Estimates for ideal, clean interfaces

compound	method	remark	result
osmium (0001) deposited on platinum manganese (110)	ML-predicted r2SCAN+rVV10	-	interface separation energy 4.56 J m-2
Zr5Al3C (10-10) deposited on lanthanum scandate (100)	ML-predicted r2SCAN+rVV10	this method failed a lab check: work of separation	interface separation energy 1.81 J m-2
gallium antimonide (110) deposited on titanium dioxide (101) (I41/amd)	ML-predicted r2SCAN+rVV10	-	interface separation energy 0.28 J m-2
Fm-3m YH2(111) on I-42m Cu2CdGeTe4(001)	ML-predicted r2SCAN+rVV10	this method failed a lab check: work of separation	interface separation energy 1.25 J m-2
thallium (10-10) deposited on HoTl (110)	ML-predicted r2SCAN+rVV10	-	interface separation energy 1.27 J m-2
tantalum nitride (10-11) (P-6m2) deposited on rubidium trisulfide (010)	ML-predicted r2SCAN+rVV10	this method failed a lab check: work of separation	interface separation energy 3.22 J m-2
potassium aurate (010) deposited on CaNb2O4 (100)	ML-predicted r2SCAN+rVV10	-	interface separation energy 1.81 J m-2
V3B2 (110) deposited on hexagonal cadmium selenide (10-10)	ML-predicted r2SCAN+rVV10	this method failed a lab check: work of separation	interface separation energy 2.45 J m-2
Fm-3m YB12(111) on Fm-3m YH2(110)	ML-predicted r2SCAN+rVV10	-	interface separation energy 2.65 J m-2
ditungsten carbide (111) covered by nickel (001)	ML-predicted r2SCAN+rVV10	this method has passed no lab check, and failed one on pairs that react	work of interfacial separation per unit area 4.24 J m-2
YGe (001) deposited on YPt2 (110)	ML-predicted r2SCAN+rVV10	-	interface separation energy 2.68 J m-2
potassium hexachloropalladate(IV) (110) deposited on cubic lead titanate (110)	ML-predicted r2SCAN+rVV10	-	interface separation energy 0.47 J m-2
boron (10-11) deposited on rhombohedral molybdenum disulfide (0001)	ML-predicted r2SCAN+rVV10	-	interface separation energy 1.23 J m-2
Ta3Al2C (100) deposited on zirconium nitride (100)	ML-predicted r2SCAN+rVV10	-	interface separation energy 3.5 J m-2
Cmcm VB(010) on Pm-3m FeRh(100)	ML-predicted r2SCAN+rVV10	-	interface separation energy 7.34 J m-2
LaPb3 (110) deposited on rubidium selenide (111)	ML-predicted r2SCAN+rVV10	this method failed a lab check: work of separation	interface separation energy 0.47 J m-2
Nb5Te4 (100) deposited on NbGa3 (101)	ML-predicted r2SCAN+rVV10	-	interface separation energy 1.08 J m-2
Hf-ended strontium hafnate (010) covered by gold (001)	ML-predicted r2SCAN+rVV10	this method failed a lab check: a work of adhesion's change between two substrates	work of interfacial separation per unit area 1.06 J m-2
Ba2Nb5O9 (001) deposited on Ba3TiS5 (001)	ML-predicted r2SCAN+rVV10	this method failed a lab check: work of separation	interface separation energy 0.89 J m-2
zirconium (0001) deposited on YMg (111)	ML-predicted r2SCAN+rVV10	-	interface separation energy 2.51 J m-2
chromium (110) deposited on magnesium germanium phosphide (100)	ML-predicted r2SCAN+rVV10	this method failed a lab check: work of separation	interface separation energy 2.47 J m-2
A15 tungsten (100) deposited on zirconium dodecaboride (110)	ML-predicted r2SCAN+rVV10	-	interface separation energy 5.65 J m-2
Ti3AlC (100) deposited on disilicon dinitride oxide (010)	ML-predicted r2SCAN+rVV10	this method failed a lab check: work of separation	interface separation energy 2.47 J m-2
LaCu2 (0001) deposited on thulium (0001)	ML-predicted r2SCAN+rVV10	-	interface separation energy 3.05 J m-2